Rough figures, taken from calculations and perturbed at random

crystal, space group, system, functional, remark, result
α-Al2O3, -, oxygen–aluminum divacancy, approximate HSE, v_Al–v_O(+3) can rearrange into a lower defect; the host may rearrange around v_Al–v_O(+3); the host may rearrange around v_Al–v_O(+2), charge-state transition level (2+/3+) referenced to the VBM 0.65 eV
quartz (SiO2), "P3_221, #154", Cu in an interstitial position complexed with Ge on the Si site, approximate HSE, the host may rearrange around Ge_Si–Cu_i(-1), charge-state transition level (1-/1+) referenced to the VBM 4.87 eV
wurtzite AlN, "P6_3mc, #186", Y on the Al site complexed with C on the N site, approximate HSE, -, charge-state transition level (0/3+) referenced to the VBM 0.83 eV
zinc-blende CdTe, "F-43m, #216", P on the Te site, approximate HSE, the host may rearrange around P_Te(+1), charge-state transition level (1-/1+) referenced to the VBM 0.26 eV